Provenance: each value below was estimated by a machine-learned model emulating the named method, and none was calculated or measured. Some random noise has been added.

The short answer is that the ML-predicted HSE binding energy for neutral pair from neutral constituents (positive means attraction) for the complex formed by Ti on a lattice site and H on a lattice site in diamond-cubic germanium (Fd-3m) is about 1.4 eV.
ML-predicted HSE puts the association energy (energy cost of separating the pair) for neutral defects for Ag on Si's site next to Al on Ge's site in zinc-blende SiGe (F-43m, an ordered alloy) at 0.61 eV.
ML-predicted HSE predicts the binding energy E_b (neutral pair from neutral constituents, energy released on pairing) for a complex of Na at an interstitial site and vanadium at an interstitial site in diamond-cubic Ge to be about 0.9 eV.
When a manganese–niobium defect pair (Mn_i–Nb_i) in zinc-blende Si0.5Ge0.5 (F-43m, no. 216, ordered alloy) is treated with ML-predicted HSE, the binding energy (positive if they attract) (between neutral defects) is about 1.34 eV.
The ML-predicted HSE prediction for the E_bind (energy released on pairing) for neutral pair from neutral constituents of Fe on Si's site next to Se on Si's site in zinc-blende SiGe (F-43m, an ordered alloy) is 1.5 eV.
Based on ML-predicted HSE, the total association energy (energy released when the vacancy and all dopants come together, all species neutral) for the SZn3V cluster in silicon-I is estimated at about 8.2 eV.
The ML-predicted HSE prediction for the interstitial detachment energy (cost of moving the added interstitial far from the cluster, all species neutral) of a cluster of three Mg substituted next to a vacancy in Si-I with an interstitial Fe atom attached is 2.6 eV.
The ML-predicted HSE functional places the complex binding energy (positive = bound) for neutral pair from neutral constituents for Ti on Ge's site next to interstitial Zn in diamond-cubic Ge (Fd-3m) at 1.6 eV.
If ML-predicted HSE is used for the defect in diamond cubic Si (Fd-3m) made by adding the vanadium interstitial to a complex of one vacancy and two Zn on adjoining lattice sites, the resulting attachment energy (one extra neutral interstitial joining a neutral cluster, positive if bound) is 2.15 eV.
ML-predicted HSE puts the Eb for neutral defects (> 0 is attractive) for a Hf interstitial adjacent to a Ru interstitial (Hfᵢ–Ruᵢ) in diamond-cubic germanium at about 1.6 eV.
The table lists the ML-predicted HSE interstitial detachment energy (cost of moving the added interstitial far from the cluster, all species neutral) for the defect in diamond-cubic Ge (Fd-3m, cubic) made by adding the W interstitial to a monovacancy with one In substituted in its first shell as 2.5 eV.
Here the interstitial detachment energy (cost of moving the added interstitial far from the cluster, all species neutral) for an extra Li atom between lattice sites added to a vacancy decorated with two Te on adjacent substitutional sites in diamond cubic Si (Fd$\bar{3}$m, No. 227) is given by ML-predicted HSE as about 1.3 eV.
Based on ML-predicted HSE, the trap binding energy (last interstitial only, all species neutral, positive if trapped) for the Na_i defect bound to the dopant-decorated vacancy As4V in diamond-cubic germanium (#227) is estimated at about 1.82 eV.
The ML-predicted HSE number for the binding energy for neutral defects (isolated defects minus complex) of B on Ge's site next to Hf on Si's site in zinc-blende SiGe (F-43m, an ordered alloy) is 0.74 eV.
Using ML-predicted HSE, we find that the binding energy Eb for neutral pair from neutral constituents (positive = bound) for Br_Si–Ruᵢ in elemental silicon (Si) is 2.1 eV.
In ML-predicted HSE, the association energy (isolated defects minus complex) for neutral defects associated with Nb_Ge-Coᵢ in Ge is 1.6 eV.
